Predictions of a model fitted to DFT for real and hypothetical materials (not first-principles results)

ML-r2SCAN+rVV10 with HSE06 band edges run on monolayer antimonene on Ca2N (remark: this method failed a lab check) finished: n-type SBH = 0.63 eV
ML-r²SCAN run on Ga4 O9 Sb2 [Pbam], temp. 300 K finished: isotopically pure κ_ph = 4.5 W/m-K